# ML estimates for possibly hypothetical materials

formula	space group	system	theory	result
Sc$_{3}$VPd$_{4}$Pb$_{4}$	P-43m, no. 215	-	ML-DFT (r2SCAN)	cohesive energy 4.26 eV per atom
LiReO$_{4}$	C2/m, no. 12	-	ML-DFT (r2SCAN)	energy separation between the two lowest conduction bands 0.02 eV
RbCoGdF$_{6}$	C2, no. 5	-	ML-DFT (r2SCAN)	density of states effective mass of holes 24.0 mₑ
CS	P1	at 300 K	ML-r2SCAN+rVV10	median v$_{g}$ of heat-carrying phonons 3.41 km/s
Zr$_{4}$SnSbN$_{2}$	P-6m2, no. 187	-	ML-DFT (r2SCAN)	VLT (10 nm film) 24.2 %
CdGaAsSe	R3m	-	ML-r2SCAN+rVV10 and r2SCAN	maximum g$_{33}$ over all directions 15 mV m/N
Ag$_{5}$PtIn$_{2}$	I4/mcm, no. 140	-	ML-DFT (r2SCAN)	bulk resistivity × electron mean free path 12.5 ×10⁻¹⁶ Ω m²
CsMg$_{3}$SiO$_{2}$F$_{7}$	I4/m, no. 87	-	ML-r2SCAN shifted to the HSE06 gap	predicted onset energy in excess of the band gap E$_{g}$ 0.460 eV
Lu$_{6}$Ir$_{2}$TeS$_{3}$	C2/m, no. 12	-	ML-r2SCAN+rVV10	density of states at the Fermi level 0.379 per eV per atom
Cs2AgCrBr6	R3	-	ML-r2SCAN+U+rVV10	effective hole mass parallel to the ab plane 1.88 mₑ
BaCu$_{9}$NiPd$_{2}$Rh	Pmma, no. 51	-	ML-DFT (r2SCAN)	ε″ (interband, 5 eV) 4.97
SrCa$_{2}$V$_{2}$O$_{8}$	I4$_{1}$cd, no. 110	-	ML-r2SCAN+U	magnetic transition temperature from mean-field theory (MFT) 12.5 K
Zr$_{3}$Mn$_{2}$GaGe$_{2}$Ir$_{4}$	Fm-3m, no. 225	-	ML-DFT (r2SCAN)	Young's modulus (Y) 175 GPa
CaLa6O8	Fm-3m	-	ML-DFT (r2SCAN)	σ$_{abs}$/V for a small spherical nanoparticle in water at λ = 400–700 nm 30.6 μm²/μm³
NaSmTe$_{2}$	Pm, no. 6	300 K	ML-r2SCAN+rVV10	median mean free path (MFP) of heat-conducting phonons 15.5 nm
Ca3PtGa3Sn2	P-62m	-	ML-DFT (r2SCAN)	intensity reflection coefficient at 450 nm 52.8 %